| formula | symmetry | functional | hole mass (in the ab plane) [m_e] |
|---|---|---|---|
| rhombohedral Na3CaMg3AlF14 | #166 | ML-DFT-r2SCAN | 14.4 |
| tetragonal Na3In3SiSe8 | #81 | ML-DFT-r2SCAN | 1.85 |
| tetragonal PbZrO4 | #88 | ML-DFT-r2SCAN | 4.2 |
| tetragonal YAgZnF6 | #102 | ML-DFT-r2SCAN | 7.0 |
| tetragonal K2Pb(NO3)2I2 | #141 | ML-DFT-r2SCAN | 1.01 |
| Tl4Mn3F10 | I4/mmm | ML-r²SCAN+U | 10.5 |
| trigonal SrMg2P2 | #164 | ML-r²SCAN+rVV10 | 0.80 |
| tetragonal LiCO | #139 | ML-DFT-r2SCAN | 1.92 |